Surrogate-model predictions

Crystal; Symmetry; System; Functional; Result
SiC; -; interstitial Nb atoms in the 0 charge state, 3C; ML-predicted r2SCAN; hopping barrier for long-range diffusion 1.8 eV
Sc2O3; Ia-3; Co(i)^0, bixbyite; ML-predicted HSE06; activation energy for migration 0.88 eV
wurtzite GaN; -; Se_N–V_N complex carrying total charge +2; ML-estimated r2SCAN; rate-limiting migration barrier 4.26 eV
θ-Al2O3; -; C_O-V_O pair in the +2 charge state; surrogate r2SCAN; migration barrier 2.78 eV
polar orthorhombic HfO2; -; mobile interstitial Fe [+3]; ML-estimated HSE06; energy barrier for diffusion (excluding formation) 2.74 eV
ZnSe; F-43m; As migration by the vacancy mechanism, zinc-blende, on Zn's site, paired with a vacancy of Zn, charge -1; estimated HSE06; rate-limiting migration barrier 1.88 eV
silicon; -; Pd_Si with a neighbouring V_Si [0]; surrogate r2SCAN; migration barrier 1.22 eV
GaP; F-43m; vacancy-assisted Se on P sites (with V_P), q = -2, zinc-blende; estimated r2SCAN; migration barrier 3.09 eV
MgO; -; As on O moving with a neighbouring V_O with charge +1, rock-salt; estimated r2SCAN; activation energy for migration 2.95 eV
rutile SnO2; -; S on interstitial sites, q = 0; ML-HSE06; hopping barrier for long-range diffusion 0.77 eV